Properties predicted by machine learning for known or invented materials (not calculations)

Crystal & Symmetry & Theory & Result \\
\hline
TaAu4Cu3 & I4/mmm & ML-DFT-r2SCAN & imaginary part of the interband dielectric function at 0.5 eV 63 \\
Cs4TlI2Br & P2/m & ML-r²SCAN+SOC & conduction band spin-splitting energy 0.0 meV \\
BaAlRuAs2 & I-4m2 & ML-DFT-r2SCAN & product of electrical resistivity ρ and carrier mean free path λ 22.5 ×10⁻¹⁶ Ω m² \\
KPdF3 & Pm-3m & ML-DFT-r2SCAN & highest LO phonon frequency at Γ 517 1/cm \\